Machine-learning estimates, not calculations

Task: estimate the ML-estimated DFT-r2SCAN result for Cd_i diffusion in 4H-SiC (neutral).
Answer: migration barrier 1.11 eV

Task: estimate the ML-DFT-r2SCAN result for Pt migration by the interstitial mechanism in ZnSe [F-43m] (zinc-blende, charge +1).
Answer: migration barrier 0.31 eV

Task: estimate the ML-DFT-r2SCAN result for Cl_i diffusion in GaN (+3 charge state).
Answer: migration barrier 1.44 eV